Q: What does ML-DFT (PBEsol) give for the (001) facet of Ta6CN2 [Pbcn]?
A: The workfunction is 3.9 eV.

Task: estimate the ML-r2SCAN meta-GGA result for Sb2GeOsSe4 [P1].
Answer: G-modulus 44 GPa

Task: estimate the ML-r2SCAN meta-GGA result for the (110) surface of F2LaReO6 [Fm-3m].
Answer: surface energy per unit area 0.2 J m-2

Q: What does an ML model of the study of a defect (r2SCAN, against HSE06's band edges) give for Ge incorporated on the P sublattice in CdP2 [P43212] (remark: further charges may be stable)?
A: The formation energy of the defect with the Fermi level at mid-gap, under growth conditions that favour it is 0.8 eV.

Task: estimate the ML-r2SCAN meta-GGA result for a-SiO2/a-HfO2 (Th oxide layer, 3.6×10¹⁴ cations cm⁻²) (remark: a learned potential made the glass; this method failed a lab check; the HfO2 is largely crystalline).
Answer: ΔVth -0.41 V

Task: estimate the ML model of a learned potential result for a-Si0.83Y0.12Sc0.05O1.59N0.22.
Answer: density ρ 2.7 g/cm3

Task: estimate the ML-r2SCAN meta-GGA result for AlTiN2 [R-3m].
Answer: electrical resistivity at 300 K 25 μΩ-cm

Q: What does ML-r2SCAN meta-GGA give for Zn2Ru3O8 [C2/m] (remark: without LO-TO splitting)?
A: The maximum zone-center phonon frequency (no LO-TO splitting) is 684 1/cm.